## amorphous Sr50Al37As9Ta4 oxide
ML-r2SCAN meta-GGA results
remark: a learned potential made the glass
formation energy: -3.09 eV/atom

## BaRa<sub>3</sub>Gd<sub>4</sub>Zn<sub>2</sub>Mo<sub>4</sub>O<sub>24</sub> (Fmm2)
ML-r2SCAN meta-GGA results
static permittivity: 30.5

## Al<sub>9</sub>Cu<sub>3</sub>Ge<sub>8</sub>Bi<sub>8</sub>Se<sub>8</sub> (P2<sub>1</sub>/c)
ML-r2SCAN+D4 results
shear modulus: 24.4 GPa

## Nb(110) on BaO-ended BaTiO3(001) (cubic perovskite structure)
ML-r2SCAN+rVV10 with HSE06 band edges results
electron barrier: -0.06 eV

## LaAlO3/PbSn0.5Ti0.5O3 on Ba0.5Sr0.5ZrO3(001)
an ML model of a dielectric-dependent hybrid + spin-orbit coupling results
remark: this method failed a lab check
hole barrier from the first layer into the second: -0.57 eV

## Pca21 PtGeSe(010) on P-43n Ag3PO4(110)
ML-r2SCAN+rVV10 with HSE06 band edges results
valence offset (film less substrate): 0.42 eV

## WMoTe<sub>2</sub>Se<sub>2</sub> (P-6m2), antisite tungsten on the molybdenum sublattice, in the growth that favours it most
ML-r2SCAN+rVV10 with HSE06 band edges results
remark: further charges may be stable
formation energy with Fermi level in mid gap: 0.04 eV

## TaN (11-20) (P-62m)/Sc<sub>2</sub>Te<sub>3</sub> (001) (Fddd) interface, fit 2
ML-r2SCAN+rVV10 results
remark: this method failed a lab check
work of separation: 0.62 J/m²

## MoSc on amorphous Al2O3 with 4.5 O/nm² between them
ML-r2SCAN meta-GGA results
remark: a learned potential made the glass; this method failed a lab check
effective work function: 3.38 eV

## In<sub>2</sub>Ni<sub>2</sub>O<sub>5</sub> (P2<sub>1</sub>)
ML-r2SCAN meta-GGA results
mean electron mass: 0.273 electron masses

## 4H-SiC/a-GeSiO<sub>4</sub> interface
ML-r2SCAN with hybrid band edges results
remark: a learned potential made the glass; this method failed a lab check
electron barrier: 1.32 eV

## Cu<sub>2</sub>Cr<sub>3</sub>Se<sub>4</sub> (P2<sub>1</sub>/c)
ML-DFT (PBEsol) results
energy of formation: -0.15 eV per atom